These calculated values have been blurred a little, so none is exact.

The table lists the approximate HSE binding energy (positive if they attract) (between neutral defects) for an Y-on-Hf substitution neighboring a F-on-O substitution (YHf–FO) in monoclinic HfO₂ as 6.36 eV.
The short answer is that the approximate HSE binding energy (positive if they attract) (between neutral defects) for interstitial O neighboring interstitial O (Oᵢ–Oᵢ) in A-type La₂O₃ is about -0.76 eV.
We consider a Si-on-Zr substitution neighboring a Hf-on-Zr substitution (SiZr–HfZr) in monoclinic ZrO₂, for which the approximate HSE binding energy (positive if they attract) (between neutral defects) is -0.35 eV.
Result for a substitutional Ga impurity neighboring a substitutional B impurity (GaGe–BGe) in diamond-cubic Ge (Fd3̄m), approximate HSE level, binding energy (positive if they attract) (between neutral defects): about -0.56 eV.
Applied to an Y-on-Zr substitution neighboring a La-on-Zr substitution (YZr–LaZr) in monoclinic ZrO₂, approximate HSE gives the binding energy (positive if they attract) (between neutral defects) as about 1.0 eV.
Estimated binding energy (positive if they attract) (between neutral defects) for a vacancy on the Ga sublattice neighboring a Zn-on-Ga substitution (VGa–ZnGa) in zinc-blende GaP (remark: Zn_Ga–v_Ga(0) can rearrange into a lower defect; the host may rearrange around Zn_Ga–v_Ga(0); Zn_Ga–v_Ga can rearrange into a lower defect; v_Ga can rearrange into a lower defect) (approximate HSE): about 1.08 eV.
We report the approximate HSE binding energy (positive if they attract) (between neutral defects) for a Zn-on-Ga substitution neighboring a Cd-on-Ga substitution (ZnGa–CdGa) in 3C-GaP as about 0.54 eV.
We report the approximate HSE binding energy (positive if they attract) (between neutral defects) for a N-on-O substitution neighboring a Mg-on-Al substitution (NO–MgAl) in alpha-Al₂O₃ (R3̄c) as about 1.11 eV.
